Surrogate-model predictions

We ran ML-estimated r²SCAN+rVV10 on the ζ-Fe2N-type divanadium carbide (110)–silver(111) interface (remark: this method has passed no lab check, and failed one on pairs that react) and found that its ideal work of separation is 2.53 J m-2.